Estimated by a model fitted to DFT

ML-hybrid DFT (HSE06) gives the complex formed by a Si atom occupying a Zr lattice site and a native O interstitial (Si(Zr)–O(i)) in ordered Hf0.5Zr0.5O2 in #7 (ordered alloy phase) a pairing energy (Fermi level at the host's own trapped hole's level, > 0 is attractive) of 0.54 eV.

surrogate hybrid DFT (HSE06) predicts that the complex formed by a Be atom occupying a Si lattice site and a N atom occupying an O lattice site (Be(Si)–N(O)) in α-quartz silica has a pairing energy (Be(Si)⁻¹ + N(O)⁰ → (Be(Si)-N(O))⁻¹, > 0 is attractive) of 1.72 eV.

ML-predicted hybrid DFT (HSE06) predicts that the complex formed by a Nb atom occupying a Zn lattice site and a F interstitial defect (Nb(Zn)–F(i)) in IGZO (InGaZnO4) in #10 (ordered alloy phase) has a pairing energy (Fermi energy at mid-gap, > 0 is attractive) of 1.31 eV.

surrogate hybrid DFT (HSE06) predicts that B on Ga's site next to interstitial Li in beta-Ga2O3 in C2/m has a pairing energy (B(Ga)⁺¹ + Li(i)⁺¹ → (B(Ga)-Li(i))⁺², > 0 is attractive) of 0.16 eV.

estimated hybrid DFT (HSE06) gives the complex formed by a Sc atom occupying a Ce lattice site and a Cr interstitial defect (Sc(Ce)–Cr(i)) in ceria (CeO2) in #225 a pairing energy (Sc(Ce)⁻¹ + Cr(i)⁺¹ → (Sc(Ce)-Cr(i))⁰, > 0 is attractive) of 0.94 eV.

surrogate hybrid DFT (HSE06) predicts that the complex formed by a H interstitial defect and a vanadium interstitial defect in zinc oxide (ZnO) has a pairing energy (H(i)⁺¹ + vanadium(i)⁺³ → (H(i)-vanadium(i))⁺⁴, > 0 is attractive) of -1.19 eV.

ML-estimated hybrid DFT (HSE06) gives the complex formed by an Al atom occupying a Si lattice site and a Ni interstitial defect (Al(Si)–Ni(i)) in 4H-silicon carbide a pairing energy (Al(Si)⁻¹ + Ni(i)⁰ → (Al(Si)-Ni(i))⁻¹, > 0 is attractive) of 0.26 eV.

ML-hybrid DFT (HSE06) predicts that the complex formed by a Be atom occupying a W lattice site and a Mn interstitial defect (Be(W)–Mn(i)) in 2H-tungsten disulfide has a pairing energy (neutral pair from neutral constituents, > 0 is attractive) of 3.88 eV.

surrogate hybrid DFT (HSE06) gives the complex formed by a Mn atom occupying an Al lattice site and a vacancy on the Al sublattice (Mn(Al)–V(Al)) in aluminum nitride (AlN) a pairing energy (neutral pair from neutral constituents, > 0 is attractive) of 0.72 eV.

surrogate hybrid DFT (HSE06) predicts that the complex formed by a Cd atom occupying an In lattice site and a F atom occupying a P lattice site (Cd(In)–F(P)) in indium phosphide (InP) has a pairing energy (Cd(In)⁻¹ + F(P)⁰ → (Cd(In)-F(P))⁻¹, > 0 is attractive) of 0.46 eV.

ML-predicted hybrid DFT (HSE06) predicts that the complex formed by a N antisite on the O site and a Li interstitial defect (N(O)–Li(i)) in disilicon dinitride oxide (Si2N2O) in #36 has a pairing energy (N(O)⁻¹ + Li(i)⁻¹ → (N(O)-Li(i))⁻², > 0 is attractive) of -0.25 eV.

ML-hybrid DFT (HSE06) predicts that the complex formed by a Ba atom occupying a Zr lattice site and a N atom occupying an O lattice site (Ba(Zr)–N(O)) in monoclinic zirconia in #14 has a pairing energy (Ba(Zr)⁻² + N(O)⁻¹ → (Ba(Zr)-N(O))⁻³, > 0 is attractive) of -0.72 eV.

surrogate hybrid DFT (HSE06) gives the complex formed by a Cr interstitial defect and a Fe interstitial defect (Cr(i)–Fe(i)) in silicon (Si) a pairing energy (Cr(i)⁰ + Fe(i)⁰ → (Cr(i)-Fe(i))⁰, > 0 is attractive) of 0.56 eV.

ML-hybrid DFT (HSE06) predicts that the complex formed by a Sc atom occupying a B lattice site and a W atom occupying a B lattice site (Sc(B)–W(B)) in h-boron nitride in #194 has a pairing energy (Sc(B)⁻¹ + W(B)⁻¹ → (Sc(B)-W(B))⁻², > 0 is attractive) of 0.8 eV.

surrogate hybrid DFT (HSE06) gives the complex formed by a Sr atom occupying a Cu lattice site and a Li interstitial defect (Sr(Cu)–Li(i)) in cuprite (cuprous oxide) a pairing energy (Sr(Cu)⁻¹ + Li(i)⁺¹ → (Sr(Cu)-Li(i))⁰, > 0 is attractive) of 0.96 eV.

surrogate hybrid DFT (HSE06) gives the complex formed by a B atom occupying an Al lattice site and a Fe atom occupying an Al lattice site (B(Al)–Fe(Al)) in sapphire (alumina) a pairing energy (Fermi energy at the valence band edge, > 0 is attractive) of -0.38 eV.

ML-estimated hybrid DFT (HSE06) gives the complex formed by a C atom occupying an O lattice site and a Sc atom occupying a Mg lattice site (C(O)–Sc(Mg)) in magnesium oxide (MgO) a pairing energy (C(O)⁺⁶ + Sc(Mg)⁺¹ → (C(O)-Sc(Mg))⁺⁷, > 0 is attractive) of -2.78 eV.

surrogate hybrid DFT (HSE06) gives Be on In's site next to Be on In's site in bixbyite In2O3 in Ia-3 a pairing energy (Be(In)⁰ + Be(In)⁺¹ → (Be(In)-Be(In))⁺¹, > 0 is attractive) of 1.13 eV.

estimated hybrid DFT (HSE06) gives the complex formed by a Ti atom occupying a Hf lattice site and a H interstitial defect (Ti(Hf)–H(i)) in ferroelectric orthorhombic hafnium oxide a pairing energy (Ti(Hf)⁺¹ + H(i)⁺¹ → (Ti(Hf)-H(i))⁺², > 0 is attractive) of 0.15 eV.

ML-estimated hybrid DFT (HSE06) gives the complex formed by a Si antisite on the N site and a Fe interstitial defect (Si(N)–Fe(i)) in beta-silicon nitride in #176 a pairing energy (Si(N)⁺¹ + Fe(i)⁰ → (Si(N)-Fe(i))⁺¹, > 0 is attractive) of 1.42 eV.

ML-hybrid DFT (HSE06) gives Al on Ge's site next to interstitial C in alpha-quartz GeO2 in P3121 a pairing energy (Al(Ge)⁰ + C(i)⁺² → (Al(Ge)-C(i))⁺², > 0 is attractive) of 1.29 eV.

ML-estimated hybrid DFT (HSE06) gives the complex formed by a Se atom occupying an O lattice site and a vacancy on the O sublattice (Se(O)–V(O)) in anatase (titanium dioxide) a pairing energy (Se(O)⁺⁶ + V(O)⁺² → (Se(O)-V(O))⁺⁸, > 0 is attractive) of -0.48 eV.

ML-hybrid DFT (HSE06) gives the complex formed by a N atom occupying an O lattice site and a Ti atom occupying a Hf lattice site (N(O)–Ti(Hf)) in zircon-type hafnium silicate a pairing energy (Fermi energy at mid-gap, > 0 is attractive) of 0.47 eV.

surrogate hybrid DFT (HSE06) gives the complex formed by a Fe atom occupying a Ga lattice site and an O atom occupying a Sb lattice site (Fe(Ga)–O(Sb)) in gallium antimonide (GaSb) a pairing energy (Fermi energy at the conduction band edge, > 0 is attractive) of 0.27 eV.